Values estimated by a neural network for materials that may not exist (not simulated directly):

[ML-r²SCAN] CaSc2S4 (I-42d), at 300 K: isotopically pure κ_ph = 1.84 W/mK
[ML-HSE06] As2SeS2 (R-3m, no. 166): estimated bandgap = 1.09 eV
[ML-r²SCAN+rVV10] Ni(111)/monolayer GeSe junction: unrelaxed W_sep = 2.09 J/m^2
[ML-r²SCAN] Ca4La2O9 (calcium lanthanum oxide) (P2_1/c, no. 14), (12-1) surface: surface energy = 0.92 J/m^2